Sr3AlNbO7 in P1 by ML-r2SCAN+U → estimated band gap 3.25 eV
Mg15PtZr16O48 in P1 by ML-r2SCAN meta-GGA → estimated band gap 2.28 eV
tetragonal Al1 F15 Pd2 Sr4 in P42/mnm by ML-r2SCAN meta-GGA → estimated band gap 2.19 eV
hexagonal Co2 H2 I3 K2 Ni13 in P-62m by ML-r2SCAN meta-GGA → estimated band gap 0.00 eV
CsScIn2Br6 in P21/c by ML-r2SCAN+rVV10 → estimated band gap 2.73 eV
Ti2Tl4Au in P4/mmm by ML-r2SCAN meta-GGA → estimated band gap 0.00 eV
tetragonal Ba1 Ga2 In2 in I4/mmm by ML-r2SCAN meta-GGA → estimated band gap 0.00 eV
cubic Ca3WO6 (tricalcium tungstate) in Pa-3 by ML-r2SCAN+rVV10 → estimated band gap 3.80 eV
Mn11RuGe4 in Pmm2 by ML-r2SCAN meta-GGA → estimated band gap 0.00 eV
orthorhombic Pt1 Ra2 Se4 in Imma by ML-r2SCAN meta-GGA → estimated band gap 0.04 eV
trigonal Ge1 In1 O6 Sb1 in P312 by ML-r2SCAN meta-GGA → estimated band gap 2.45 eV
orthorhombic Ga1 Mg1 Pd3 in Pmmn by ML-r2SCAN meta-GGA → estimated band gap 0.00 eV
triclinic C12H10BrN3O2S in P-1 by ML-r2SCAN+rVV10 → estimated band gap 2.70 eV
triclinic As1 Br1 F3 Rb1 in P-1 by ML-r2SCAN meta-GGA → estimated band gap 4.56 eV
hexagonal Al2 Ga3 N5 in P-6m2 by ML-r2SCAN meta-GGA → estimated band gap 2.04 eV
monoclinic C1 Cr2 Ge2 Y2 in C2/m by ML-r2SCAN meta-GGA → estimated band gap 0.00 eV